# Approximate values from a learned model for real and hypothetical materials (not first-principles results)

We ran ML-r²SCAN+rVV10 with HSE06 band edges on copper(001) on an yttrium disilicate (111) (thortveitite structure) substrate and found that its electron barrier is 2.36 eV.

We ran ML-r²SCAN+rVV10 with HSE06 band edges on CuAu(101) on a zinc oxide (10−10) (wurtzite structure) substrate and found that its electron barrier is 0.45 eV.

We ran ML-r²SCAN+rVV10 with HSE06 band edges on rhodium(001) on a lanthanum oxybromide (001) (matlockite structure) substrate and found that its electron barrier is 1.69 eV.

We ran ML-r²SCAN+rVV10 with HSE06 band edges on Na(110) on Al2O3(11−20) (corundum structure) and found that its electron barrier is 2.29 eV.

We ran ML-r²SCAN+rVV10 with HSE06 band edges on palladium(001) on a titanium dioxide (101) (anatase structure) substrate and found that its electron barrier is 0.43 eV.

We ran ML-r²SCAN+rVV10 with HSE06 band edges on cobalt aluminide (110) on a strontium molybdate (001) (scheelite structure) substrate and found that its electron barrier is 0.86 eV.

We ran ML-r²SCAN+rVV10 with HSE06 band edges on Cu3Au(111) on an YLF(101) (scheelite structure) substrate and found that its electron barrier is 4.41 eV.

When lead(111) on a lithium aluminate (100) (γ-LiAlO2 structure) substrate is calculated with ML-r²SCAN+rVV10 with HSE06 band edges, the electron barrier is 2.32 eV.